Machine-learning estimates, not calculations

crystal  space group  system  theory  result
theta-Al₂O₃  -  V_Al-V_Al pair  ML-predicted DFT-HSE06  binding energy (positive if they attract) (Fermi level at mid-gap) -2.27 eV
tetragonal SrTiO₃  I4/mcm, tetragonal  Ge_Sr-Y_Sr pair  surrogate DFT-HSE06  binding energy (positive if they attract) (Ge_Sr(+2) + Y_Sr(+1) → Ge_Sr–Y_Sr(+3)) 0 eV
ordered Hf₀.₅Zr₀.₅O₂  Pc, monoclinic  Beᵢ-Cuᵢ pair, ordered alloy  ML-estimated DFT-HSE06  binding energy (positive if they attract) (Fermi level at the host's own trapped hole's level) -0.7 eV
c-Si  -  Sn_Si-Beᵢ pair  estimated DFT-HSE06  binding energy (positive if they attract) (between neutral defects) 0.24 eV
4H-SiC  -  Coᵢ-Hᵢ pair  ML-DFT-HSE06  binding energy (positive if they attract) (Co_i(0) + H_i(-1) → Co_i–H_i(-1)) 0.68 eV
monoclinic HfO₂  -  complex of Re substituting for Hf and a vanadium interstitial  surrogate DFT-HSE06  binding energy (positive if they attract) (between neutral defects) 1.04 eV
m-ZrO₂  -  V_Zr-Cuᵢ pair  estimated DFT-HSE06  binding energy (positive if they attract) (v_Zr(-4) + Cu_i(+1) → v_Zr–Cu_i(-3)) 2.79 eV
indium gallium zinc oxide (InGaZnO₄)  P2/m, monoclinic  As_Ga-Sn_Zn pair, ordered alloy  ML-DFT-HSE06  binding energy (positive if they attract) (As_Ga(+2) + Sn_Zn(+2) → As_Ga–Sn_Zn(+4)) -1.21 eV
bixbyite In₂O₃  -  Li_In-Liᵢ pair  ML-DFT-HSE06  binding energy (positive if they attract) (Li_In(-1) + Li_i(+1) → Li_In–Li_i(0)) 1.05 eV
w-AlN  -  Hf_Al-Oᵢ pair  estimated DFT-HSE06  binding energy (positive if they attract) (Hf_Al(+1) + O_i(0) → Hf_Al–O_i(+1)) 0.61 eV
hexagonal GaN  -  Hf_Ga-Sc_Ga pair  ML-estimated DFT-HSE06  binding energy (positive if they attract) (Fermi level at mid-gap) 0.1 eV
2H-MoS2  P63/mmc  Be on Mo's site next to Ta on Mo's site  estimated DFT-HSE06  binding energy (positive if they attract) (Be_Mo(-1) + Ta_Mo(-1) → Be_Mo–Ta_Mo(-2)) -0.23 eV
zinc blende BAs  -  Sc_B-Bᵢ pair  surrogate DFT-HSE06  binding energy (positive if they attract) (Sc_B(0) + B_i(0) → Sc_B–B_i(0)) 0.5 eV
zinc blende InP  -  Nb_In-Si_P pair  ML-predicted DFT-HSE06  binding energy (positive if they attract) (Fermi level at the valence band's top) 0.94 eV
hexagonal BN  -  B_N-Y_B pair  ML-predicted DFT-HSE06  binding energy (positive if they attract) (between neutral defects) 0.98 eV
hexagonal La₂O₃  -  V_La-Beᵢ pair  ML-predicted DFT-HSE06  binding energy (positive if they attract) (v_La(0) + Be_i(+2) → v_La–Be_i(+2)) 1.31 eV
α-quartz SiO₂  -  As_Si-Nᵢ pair  surrogate DFT-HSE06  binding energy (positive if they attract) (As_Si(+1) + N_i(+1) → As_Si–N_i(+2)) -1.5 eV
rutile GeO₂  P4₂/mnm, tetragonal  Al_Ge-Zn_Ge pair  ML-predicted DFT-HSE06  binding energy (positive if they attract) (Al_Ge(-1) + Zn_Ge(-1) → Al_Ge–Zn_Ge(-2)) -0.12 eV